# ML estimates for known or invented materials (not simulated directly)

At the ML-r2SCAN meta-GGA level, tetragonal Rh4YCaGe4 in P4/mmm, No. 123 shows a stiffness coefficient c33 of 194 GPa. According to ML-r2SCAN meta-GGA, rhombohedral RbHf2As3O12 in R-3c, No. 167 has a stiffness coefficient c33 of 152 GPa. According to ML-r2SCAN+U, trigonal IrFeMnO6 in P-31c, No. 163 has a stiffness coefficient c33 of 222 GPa. At the ML-r2SCAN meta-GGA level, rhombohedral ordered ScMg0.25Cd0.75 in R-3m, No. 166 shows a stiffness coefficient c33 of 152 GPa. According to ML-r2SCAN meta-GGA, La3Sr4 in I4/mmm has a stiffness coefficient c33 of 25 GPa. According to ML-r2SCAN meta-GGA, triclinic BaAsF5 in P-1, No. 2 has a stiffness coefficient c33 of 61 GPa. According to ML-r2SCAN meta-GGA, monoclinic Ni2TaY in P2_1/m, No. 11 has a stiffness coefficient c33 of 174 GPa. At the ML-r2SCAN+U level, tetragonal WCu3La4O12 in P4/m, No. 83 shows a stiffness coefficient c33 of 254 GPa. According to ML-r2SCAN+U, triclinic SrAl2P4O14 in P-1, No. 2 has a stiffness coefficient c33 of 152 GPa. At the ML-r2SCAN meta-GGA level, NdMg2Ni9 in R-3m shows a stiffness coefficient c33 of 268 GPa. At the ML-r2SCAN meta-GGA level, rhombohedral PtPd6Ca2BaB2 in R-3m, No. 166 shows a stiffness coefficient c33 of 197 GPa. At the ML-r2SCAN+rVV10 level, monoclinic C6H4CdN4In2 in P2_1/m, No. 11 shows a stiffness coefficient c33 of 42 GPa. At the ML-r2SCAN meta-GGA level, hexagonal AuSmSi in P6_3mc, No. 186 shows a stiffness coefficient c33 of 110 GPa. According to ML-r2SCAN meta-GGA, tetragonal TiMgNb2N in P4/mmm, No. 123 has a stiffness coefficient c33 of 286 GPa. At the ML-r2SCAN meta-GGA level, rhombohedral Nb6YSe8 in R-3, No. 148 shows a stiffness coefficient c33 of 203 GPa. According to ML-r2SCAN meta-GGA, orthorhombic RuFeGa2Nb3Sc2 in Immm, No. 71 has a stiffness coefficient c33 of 219 GPa.